compound	space group	theory	remark	result
Al3CuIrMnZr3	P-6	ML-r²SCAN	-	bulk over shear modulus 1.91
ordered MgI0.5Br1.5	P-3m1	ML-r2SCAN+rVV10	-	formation energy with spin-orbit coupling -1.61 eV/atom
Cr2MgCu2O6	C2/m	ML-r2SCAN+U	-	minimum lattice thermal conductivity 1.51 W/(m K)
Ga11Hf24W65 amorphous alloy	-	ML-r²SCAN	a learned potential made the glass	mean bond length 2.929 Å
Ba8PtAu2Mg	P2/m	ML-r²SCAN	-	resistivity times mean free path 42.5 ×10⁻¹⁶ Ω m²
ordered ZnTe0.5S0.5	Cm	ML-r2SCAN+rVV10 and r2SCAN	-	largest longitudinal d 0.6 pC/N
Ga4Ca	I4/mmm	ML-r²SCAN	-	width of hyperbolic range 0.331 eV
ytterbium rhodium silicide	I4/mmm	ML-r²SCAN	-	permittivity at 633 nm (ε2) 17.4
CdCs2B9Se9	P-1	ML-r2SCAN shifted to the HSE06 gap	-	direct absorption at 589 nm 0.0 per μm
nadorite (PbSbO2Cl)	-	ML-r2SCAN shifted to the HSE06 gap	-	refractive index at 589 nm 2.36
Sn4Nb5Mg20La6Ba5	P-42m	ML-r²SCAN	-	rms Fermi velocity 2.22 ×10⁵ m/s
Zn3P2S8	P-4n2	ML-r²SCAN	-	largest harvesting figure 0.00 GPa